{"formula": "Ge5Ag", "sg": "C2/m", "xc": "ML-r2SCAN meta-GGA", "imaginary dielectric function ε2(633 nm)": 15.6}